Q: What does ML-r²SCAN with HSE06 band edges give for a substitutional F impurity at the O site in In<sub>2</sub>O<sub>5</sub>Nb (P-1, triclinic) (remark: further charges may be stable)?
A: The (+/0) level relative to the valence band maximum is 2.26 eV.

Q: What does ML-r²SCAN with HSE06 band edges give for interstitial F in MgCaF<sub>4</sub> (Cmc2<sub>1</sub>, orthorhombic) (remark: further charges may be stable)?
A: The (+/0) level relative to the valence band maximum is 1.01 eV.